Estimates, from a fitted model

ML-estimated band gap [eV]
Cs0.2K1.8RbDyF6 = 9.4
NaSmCdSe3 = 2.3
Cs0.9K0.1Tl0.9Cl3 = 2.5
RbCaTa3V2O14 = 2.7
MgCd2Hg2Se5 = 1.2
Zr0.16Ta1.84N3.03O0.12 = 1.7
Sr0.98Ca0.02Nb2V2O11 = 2.0
Ni0.56Fe0.44Se2 = 0.38